Calculated results with some random noise added

Task: estimate the approximate DFT-HSE06 result for V_{Te}-Hᵢ in zinc-blende ZnTe (remark: the host may rearrange around v_Te–H_i(-1); v_Te–H_i can rearrange into a lower defect).
Answer: transition level below conduction band (+1/-1) 0.81 eV

Q: What does approximate DFT-HSE06 give for Hf_{In}-Si_{In} in cubic In₂O₃?
A: The binding energy (positive if they attract) (between neutral defects) is -0.13 eV.

Task: estimate the approximate DFT-HSE06 result for F_{O}-Mg_{Hf} in m-HfO₂.
Answer: binding energy (positive if they attract) (F_O(+1) + Mg_Hf(-2) → F_O–Mg_Hf(-1)) 1.76 eV

Task: estimate the approximate DFT-HSE06 result for Zn_{Ga}-V_{Ga} in ZnGaInO₄ [P2/m] (modeled as an ordered alloy) (remark: the host may rearrange around Zn_Ga–v_Ga(0); the host may rearrange around Zn_Ga–v_Ga(-1)).
Answer: transition level above valence band (0/-1) 1.5 eV

Task: estimate the approximate DFT-HSE06 result for F on O's site next to N on O's site in α-Al2O3 [R-3c].
Answer: binding energy (positive if they attract) (Fermi level at mid-gap) 0.78 eV

Task: estimate the approximate DFT-HSE06 result for Li_{Al}-S_{N} in w-AlN.
Answer: binding energy (positive if they attract) (between neutral defects) 5.6 eV

Q: What does approximate DFT-r2SCAN give for Zr diffusing interstitially in GaN [P6₃mc] (wurtzite, q = +2)?
A: The migration barrier (within the (0 0 1) plane) is 1.9 eV.

Task: estimate the approximate DFT-HSE06 result for S diffusing interstitially in ZrO₂ [P2₁/c] (monoclinic, q = -2) (remark: r2SCAN's barrier changed by +0.90 eV from the smaller supercell to the larger, so it may not be converged in the cell's size; The r2SCAN search in 240 sites also met a path whose top is at only about 1.1 eV).
Answer: migration barrier (within the (1 0 0) plane) 1.76 eV

Task: estimate the approximate DFT-HSE06 result for C_{O}-Y_{Zr} in ZrHfO₄ [Pc] (modeled as an ordered alloy).
Answer: transition level above valence band (+1/-1) 3.01 eV

Task: estimate the approximate DFT-HSE06 result for O on C's site next to O on C's site in 3C-SiC [F-43m].
Answer: binding energy (positive if they attract) (O_C(+2) + O_C(+2) → O_C–O_C(+4)) -1.47 eV

Q: What does approximate DFT-r2SCAN give for He migration by the interstitial mechanism in Cu [Fm-3m] (fcc)?
A: The migration barrier (in all three dimensions) is 0.11 eV.

Task: estimate the approximate DFT-HSE06 result for As_{Si}-P_{Si} in quartz (SiO₂) [P3₂21] (remark: the host may rearrange around As_Si–P_Si(0); the host may rearrange around As_Si–P_Si(-2)).
Answer: transition level below conduction band (0/-2) 0.99 eV

Q: What does approximate DFT-HSE06 give for Ge on Y's site next to Si on Y's site in cubic Y2O3 [Ia-3]?
A: The binding energy (positive if they attract) (between neutral defects) is 2.75 eV.

Q: What does approximate DFT-HSE06 give for Al on Ga's site next to S on O's site in beta-Ga2O3 [C2/m]?
A: The binding energy (positive if they attract) (between neutral defects) is 0.18 eV.

Task: estimate the approximate DFT-HSE06 result for Al_{C}-P_{C} in C [Fd3̄m].
Answer: transition level above valence band (0/-2) 4.99 eV

Task: estimate the approximate DFT-HSE06 result for Ti_{Mo}-V_{S} in 2H-MoS₂.
Answer: binding energy (positive if they attract) (Ti_Mo(0) + v_S(0) → Ti_Mo–v_S(0)) 0.59 eV

Q: What does approximate DFT-HSE06 give for Bi_{Si}-Te_{Si} in diamond cubic Si?
A: The transition level above valence band (+1/0) is 0.89 eV.

Q: What does approximate DFT-HSE06 give for O_{P}-V_{P} in cubic InP [F4̄3m] (remark: the host may rearrange around O_P–v_P(+2))?
A: The binding energy (positive if they attract) (Fermi level at the valence band's top) is -0.1 eV.

Q: What does approximate DFT-HSE06 give for Ge_{La}-Oᵢ in hexagonal La₂O₃ [P3̄m1]?
A: The transition level above valence band (+3/+2) is 0.94 eV.

Q: What does approximate DFT-HSE06 give for Al on Zn's site next to a vacancy of Zn in zinc-blende ZnS [F-43m]?
A: The binding energy (positive if they attract) (between neutral defects) is 2.83 eV.

Q: What does approximate DFT-HSE06 give for N_{O}-Si_{Zn} in wurtzite ZnO [P6₃mc]?
A: The binding energy (positive if they attract) (between neutral defects) is 3.19 eV.

Task: estimate the approximate DFT-HSE06 result for Hf on Al's site next to a vacancy of O in rhombohedral LaAlO3 [R-3c].
Answer: binding energy (positive if they attract) (Hf_Al(+1) + v_O(+1) → Hf_Al–v_O(+2)) -0.53 eV

Task: estimate the approximate DFT-r2SCAN result for La migration by the interstitial mechanism in HfSiO4 [I41/amd] (zircon-type, charge +3).
Answer: migration barrier (along [0 0 1]) 1.83 eV